Rough figures, taken from calculations and perturbed at random

Compound; Space group; System; Theory; Remark; Result
rock-salt TiC; -; migration of the Cu_Ti–V_Ti pair; approximate r²SCAN; "The search reached its limit of time before it had tried every likely hop, so a lower path is likelier than usual; The C atoms round a vacancy of Ti can bond to each other in many ways, of which a search meets only some"; E_mig for 3D diffusion 4.67 eV
zinc-blende InP; -; Nᵢ diffusion, +1 charge state, unpaired electrons: 2; approximate r²SCAN; "If the spin changes on the way, to 0 unpaired electrons, the barrier in r2SCAN could be as low as 1.08 eV; If the spin changes on the way, to 0 unpaired electrons, the barrier in HSE06 could be as low as 1.18 eV"; E_mig for 3D diffusion 1.47 eV
corundum Al₂O₃; -; Znᵢ diffusion, +2 charge state; approximate r²SCAN; -; E_mig for 3D diffusion 1.95 eV
hexagonal La₂O₃; -; Sr_La-N_O complex; approximate HSE06; "the host may rearrange around N_O–Sr_La(+4); N_O–Sr_La(+4) may not be converged"; E(+4/+3) - E_VBM 1.94 eV
zircon-type HfSiO₄; -; P_Si center; approximate HSE06; some electrons of P_Si(-3) may be the host's own; E(−1/−3) - E_VBM 6.3 eV
monoclinic HfO2; P21/c; Mg on Hf's site next to Zr on Hf's site; approximate HSE06; "the host may rearrange around Mg_Hf–Zr_Hf(+1); a lower state of Mg_Hf–Zr_Hf(+1) may be missing; the host may rearrange around Mg_Hf(+1)"; E_bind (Mg_Hf⁺¹ + Zr_Hf⁰ ⇌ (Mg_Hf-Zr_Hf)⁺¹, energy cost of separating the pair) 0.11 eV
bcc Mo; -; migration of the Cr_Mo–V_Mo pair; approximate r²SCAN; -; E_mig for 3D diffusion 1.28 eV
4H-SiC; P63mc; interstitial N next to interstitial O; approximate HSE06; "N_i–O_i can rearrange into a lower defect; N_i can rearrange into a lower defect"; E_bind (Nᵢ⁻¹ + Oᵢ⁰ ⇌ (Nᵢ-Oᵢ)⁻¹, energy cost of separating the pair) 1.61 eV
beta-Si₃N₄; P6₃/m; V_N-Al_Si complex; approximate HSE06; -; E_bind (Al_Si⁻¹ + V_N⁺¹ ⇌ (Al_Si-V_N)⁰, energy cost of separating the pair) 1.25 eV
Si; Fd-3m; Br migration by the interstitial mechanism, diamond-cubic, charge +1; approximate r²SCAN; "The program warned of excitonic_instability at the lowest form or on the highest hop, so an electronic state may not be the lowest; At the highest saddle the closed shell isn't the lowest electronic state; If the spin changes on the way, to 2 unpaired electrons, the barrier in r2SCAN in the smaller cell could be as low as 1.60 eV"; E_mig for 3D diffusion 1.92 eV
β-Ga₂O₃; -; migration of the Ge_Ga–V_Ga pair, -2 charge state; approximate HSE06; -; migration barrier E_m in the [0 1 0] direction 3.23 eV
α-CaF₂; -; Fᵢ-La_Ca complex; approximate HSE06; -; E_bind (La_Ca⁺¹ + Fᵢ⁻¹ ⇌ (La_Ca-Fᵢ)⁰, energy cost of separating the pair) 0.71 eV
ordered zinc-blende SiGe; -; Inᵢ diffusion, +1 charge state; approximate r²SCAN; In r2SCAN the search met a form with two or more host atoms on other elements' sites, 1.3 eV under the path's top; E_mig for 3D diffusion 1.87 eV
2H-WSe₂; P6₃/mmc; V_W center; approximate HSE06; -; E(−2/−3) - E_VBM 1.02 eV
hexagonal GaN; -; Li_Ga-Al_Ga complex; approximate HSE06; -; E_bind (Al_Ga⁰ + Li_Ga⁺¹ ⇌ (Al_Ga-Li_Ga)⁺¹, energy cost of separating the pair) 0.41 eV
GaP; F-43m; As migration by the interstitial mechanism, zinc-blende, charge +1; approximate HSE06; -; E_mig for 3D diffusion 1.59 eV
α-SnO; P4/nmm; Na_Sn-In_Sn complex; approximate HSE06; -; E_bind (n-type limit, E_F = E_c, energy cost of separating the pair) -0.18 eV
wurtzite ZnO; -; Sn_Zn-S_O complex; approximate HSE06; -; E_bind (neutral defects, energy cost of separating the pair) -0.17 eV
wurtzite AlN; P6₃mc; O_N-O_N complex; approximate HSE06; -; E_bind (O_N⁺¹ + O_N⁺¹ ⇌ (O_N-O_N)⁺², energy cost of separating the pair) -0.33 eV
garnet Y₃Al₅O₁₂; -; migration of the Cl_O–V_O pair, +3 charge state; approximate r²SCAN; -; E_mig for 3D diffusion 1.8 eV
quartz (SiO₂); P3₂21; N_O-C_Si complex; approximate HSE06; C_Si–N_O(+2) has rearranged away from the named sites; E_bind (p-type limit, E_F = E_v, energy cost of separating the pair) 1.59 eV
cubic Mg1 O1; Fm3̄m; N_O-N_O complex; approximate HSE06; N_O–N_O(+4) may not be converged; E_CBM - E(+4/+3) 6.2 eV
WC-type TaN; -; vacancy-mediated vanadium diffusion on the tantalum sublattice; approximate r²SCAN; -; E_m in the (0 0 1) plane 2.98 eV
baddeleyite (ZrO₂); -; La_Zr-Cl_O complex; approximate HSE06; -; acceptor ionization energy (0/−1) 5.06 eV
bixbyite In₂O₃; -; Hᵢ-Mo_In complex; approximate HSE06; -; E_bind (Fermi level at the host's own trapped hole's level, energy cost of separating the pair) -0.86 eV
zinc-blende CdTe; F-43m; Ag on Cd's site next to As on Te's site; approximate HSE06; the host may rearrange around Ag_Cd–As_Te(0); E_CBM - E(0/−1) 1.16 eV
anatase TiO2; I41/amd; Nb on Ti's site next to a vacancy of O; approximate HSE06; -; E_bind (n-type limit, E_F = E_c, energy cost of separating the pair) -0.73 eV
tetragonal SrTiO₃; I4/mcm; Na_Sr-Na_Sr complex; approximate HSE06; "sensitive to the host's soft mode; the perfect host can distort, which the reference lacks; the host may rearrange around Na_Sr–Na_Sr(0)"; E(0/−2) - E_VBM 0.61 eV
zinc-blende BAs; -; Znᵢ diffusion, neutral; approximate HSE06; In r2SCAN a form with the displaced host atom further from the guest, or the host further rearranged, lies up to 0.3 eV below the lowest compact form; E_mig for 3D diffusion 0.94 eV
bulk 2H-WS₂; -; Mgᵢ diffusion, +2 charge state; approximate r²SCAN; -; E_m in the (0 0 1) plane 0.85 eV
zinc-blende GaAs; -; Te_As-C_As complex; approximate HSE06; -; E_bind (C_As⁻¹ + Te_As⁺¹ ⇌ (C_As-Te_As)⁰, energy cost of separating the pair) 0.02 eV
2H-MoS2; P63/mmc; Cl on S's site next to interstitial H; approximate HSE06; -; E_bind (p-type limit, E_F = E_v, energy cost of separating the pair) -0.17 eV